1. RbRh2HgSn5 in I4/mcm: ML-r2SCAN bulk modulus K 48.5 GPa
2. trimolybdenum silicide/aluminum nitride (0001) contact: ML-r2SCAN interfacial energy per unit area (γ_int) 2.63 J/m2
3. interface of In0.125Ga0.875As0.1875Sb0.8125 with aluminum antimonide, pseudomorphic on InP(001): ML-HSE06 with spin–orbit coupling (remark: this method failed a lab check) conduction band lineup (AlSb measured from In0.125Ga0.875As0.1875Sb0.8125) 0.19 eV
4. CaHg2Cd2O4(OH)F in C2/m: ML-r²SCAN+rVV10 hole effective mass mh* 2.44 m0
5. CdZn2O3 in Cc: ML-G0W0 with spin-orbit coupling predicted Eg 1.72 eV
6. In2Cu3AuS6 in P21/c, (10-1) surface: ML-r2SCAN Ead of S using r²SCAN 0.36 eV
7. gold(111)/Sc-terminated scandium diboride (0001): ML-r²SCAN+rVV10 (remark: this method failed a lab check) work of separation 3.91 J/m2
8. CaRhRuGe2 in I-4m2: ML-r2SCAN predicted Eg 0.00 eV
9. Sc12InGa3Co3Sn3Ru6 in R-3m: ML-r2SCAN shear modulus of elasticity 59 GPa
10. Rh3Y/a-ZrO2 gate stack: ML-r2SCAN (remark: a learned potential made the glass; this method failed a lab check) gate electrode EWF 4.12 eV
11. ZrTiCr4 in F-43m: ML-r2SCAN predicted Eg 0.00 eV
12. a-Hf-Ta-Si-O (cation ratio Hf:Ta:Si = 59:33:8): ML-r²SCAN with HSE06's shift (remark: a learned potential made the glass; this method failed a lab check) predicted Tauc optical gap 4.97 eV
13. CuMn2AlO6 in C2/c, (1 0 0)-oriented surface: ML-r²SCAN+U+rVV10 E_vac − E_VBM 6.14 eV
14. rhombohedral ZnPtF6(01-12) with a monoclinic Nb2Se(001) overlayer: ML-r²SCAN+rVV10 (remark: this method failed a lab check) work of separation 1.52 J/m2
15. amorphous gallium-tellurium (8 at.% Ga and 92 at.% Te): ML-r²SCAN+D3 (remark: a learned potential made the glass) formation energy per atom 0.05 eV atom⁻¹
16. amorphous Si57Ge27Te16: ML-r²SCAN+rVV10 (remark: a learned potential made the glass) mass density ρm 4.09 g/cm³
17. Pnma NiGe(101) on F-43m ScPtSb(110): ML-r²SCAN+rVV10 (remark: this method failed a lab check) work of separation 2.28 J/m2
18. GaZn2Si2 in I4/mmm: ML-r2SCAN ρ(300 K) 12.4 μΩ·cm
19. tungsten(110)/tantalum(V) nitride (110): ML-r²SCAN+rVV10 (remark: this method failed a lab check) work of separation 2.68 J/m2
20. LuSc2TcC4 in P-6c2: ML-r2SCAN E_f -0.51 eV atom⁻¹
21. SrLaAgTe2S in Cmcm, Sr vacancy, at the chemical potential limit most favorable to the defect: ML-r²SCAN+rVV10 with HSE06 band edges (remark: further charges may be stable) E_form (EF at midgap) 1.17 eV
22. FeNi6Ag in P4/mmm: ML-PBEsol with spin–orbit coupling ρ(300 K) 3.59 μΩ·cm
23. La3ZnO in Imma, (0 1 1)-oriented surface: ML-r²SCAN+rVV10 specific surface energy 1.12 J/m2
24. 1L h-BN supported on rhenium(10-10): ML-r²SCAN+rVV10 with HSE06 band edges (remark: this method failed a lab check) n-type SBH 2.43 eV